Surrogate-model predictions

At the surrogate HSE06 level, Na at a site normally held by Hf with the H interstitial as its nearest neighbour in monoclinic HfO2 (remark: shallow levels aren't counted) shows a E(+1/0) − E_VBM of 0.56 eV.
At the ML-HSE06 level, the I_O-Y_Zr complex in monoclinic ZrO2 (remark: shallow levels aren't counted) shows a transition level above valence band (+2/0) of 0.97 eV.
At the estimated HSE06 level, Ga on the O sublattice as a nearest neighbour of the Sr_Al substitutional defect in corundum (Al2O3) (remark: shallow levels aren't counted) shows a transition level above valence band (+5/+4) of 0.04 eV.
At the ML-predicted HSE06 level, P on Al's site next to S on N's site in wurtzite AlN (remark: shallow levels aren't counted) shows a +3/+1 level relative to the VBM of 2.82 eV.